Output of a DFT surrogate for real and hypothetical materials (not calculations):

Au1 Cu2 La1 (Fm3̄m) / ML-r2SCAN / interband ε2 (1.5 eV): 19.4
Cr2 Fe1 Ni9 (P4/mmm) / ML-r2SCAN / resistivity times mean free path along best axis: 9.9 ×10⁻¹⁶ Ω m²
amorphous Ga72Ge28 oxide / ML-r²SCAN with HSE06's shift (remark: a learned potential made the glass; this method failed a lab check) / refractive index at 633 nm: 1.848
S2 Sc4 Si1 (Cmcm) / ML-r²SCAN+rVV10 / resistivity times mean free path: 23.8 ×10⁻¹⁶ Ω m²
PbSe(111)/SnTe(111) interface / ML-r²SCAN+rVV10 / interface dipole: -0.37 eV
B2 Co1 Ge2 (P4/mbm) / ML-r2SCAN / resistivity times mean free path: 18.2 ×10⁻¹⁶ Ω m²
Cu2MgSnS4 (I-42m) / ML-r²SCAN+rVV10 / vibrational free energy (50 K): 37.8 meV/atom
O7 Pd2 Pr2 (Fd3̄m) / ML-DD-r²SCANH with spin-orbit coupling (remark: 4f levels left out) / excess of the least direct gap over the band gap by DD-r2SCANH: 0.296 eV
Ag1 Ga3 Mg1 Ta3 (Pmm2) / ML-r2SCAN / interband ε2 (3 eV): 17.0
Be1 Ni3 Ta2 (P6₃/mmc) / ML-r2SCAN / elastic constant (C11): 383 GPa
B1 Ca2 Pd6 (Fm3̄m) / ML-r2SCAN / wavelength (dip in reflectance): 471 nm
amorphous Ta₂O₅–BaO–Nb₂O₅ (65.5 mol% Ta₂O₅, 27.6 mol% BaO, 6.9 mol% Nb₂O₅) / ML-r²SCAN with HSE06's shift (remark: a learned potential made the glass; this method failed a lab check) / refractive index at 633 nm: 2.044